Crystal; Space group; Case; Theory; Remark; Result
Pd8SnBi2; Immm; -; ML-r2SCAN; -; plasma frequency 4.38 eV
GaCr2Ti2S8(100); No. 44; -; ML-r2SCAN; -; work function 5.39 eV
In0.0625Al0.9375As0.25Sb0.75–InPSb (31.25% Sb) heterointerface, strained to InAs0.8125P0.1875 (001); -; -; ML-HSE06 with spin–orbit coupling; this method failed a lab check; electron barrier from the first layer into the second -0.88 eV
Ho6Zn2SO10; No. 12; -; ML-HSE06; -; electronic permittivity 4.04
IrSn/InGaP2(110) stack; -; -; ML-r²SCAN with HSE06 band edges; this method failed a lab check; electron barrier 0.93 eV
Tm4CN3; No. 221; vacancy-mediated N self-diffusion, path: the easiest; ML-r²SCAN on a learned potential's paths; -; migration barrier 2.81 eV
K4BaCeSe4S6; No. 98; -; ML-r²SCAN+rVV10; -; mean electron effective mass 23.7 m_e
orthorhombic Ag2GeS3(100)/tetragonal barium titanate (110) heterojunction; -; -; ML-r²SCAN+rVV10 with HSE06 band edges; -; valence offset (film less substrate) 1.57 eV